Machine-learning estimates, not calculations

According to ML-predicted r2SCAN+rVV10, cubic HfB<sub>12</sub>(110) deposited on cubic RuAl(110) has a W<sub>sep</sub> of 5.23 J m⁻².

According to ML-predicted r2SCAN+rVV10, tetragonal CdSnAs<sub>2</sub>(100) deposited on cubic InP(110) has a W<sub>sep</sub> of 0.87 J m⁻².

At the ML-predicted r2SCAN+rVV10 level, orthorhombic ScAlN<sub>2</sub>(110) [wurtzite (10-10)] deposited on orthorhombic Ca<sub>3</sub>SiO(100) shows a W<sub>sep</sub> of 1.68 J m⁻².

According to ML-predicted r2SCAN+rVV10, Pm-3m TiIr3(100) on I4/mmm TiAl3(001) has a W<sub>sep</sub> of 6.55 J m⁻².

At the ML-predicted r2SCAN+rVV10 level, tetragonal Fe<sub>2</sub>B(101) deposited on tetragonal AgLaOS(001) (remark: this method failed a lab check: work of separation) shows a W<sub>sep</sub> of 1.89 J m⁻².

At the ML-predicted r2SCAN+rVV10 level, Au(001) on MgB2(10−11) (aluminium diboride structure) (remark: this method has passed no lab check, and failed one on pairs that react) shows a W<sub>sep</sub> of 2.53 J m⁻².

At the ML-predicted r2SCAN+rVV10 level, orthorhombic ZnSiN<sub>2</sub>(120) deposited on monoclinic BiVO<sub>4</sub>(110) shows a W<sub>sep</sub> of 1.59 J m⁻².

According to ML-predicted r2SCAN+rVV10, cubic Co<sub>2</sub>FeAl(100) deposited on orthorhombic FeB(001) has a W<sub>sep</sub> of 4.36 J m⁻².

At the ML-predicted r2SCAN+rVV10 level, hexagonal Ni<sub>3</sub>N(11-21) deposited on cubic Co(110) shows a W<sub>sep</sub> of 3.87 J m⁻².

According to ML-predicted r2SCAN+rVV10, cubic Pb(111) deposited on tetragonal PbTiO<sub>3</sub>(210) (remark: this method failed a lab check: work of separation) has a W<sub>sep</sub> of 0.76 J m⁻².

According to ML-predicted r2SCAN+rVV10, I4/mmm Gd2BiO2(001) on Pm-3m BaZrO3(100) (remark: this method failed a lab check: work of separation) has a W<sub>sep</sub> of 1.98 J m⁻².

At the ML-predicted r2SCAN+rVV10 level, cubic FeCo(110) deposited on orthorhombic Al<sub>2</sub>TiO<sub>5</sub>(010) (remark: this method failed a lab check: work of separation) shows a W<sub>sep</sub> of 1.63 J m⁻².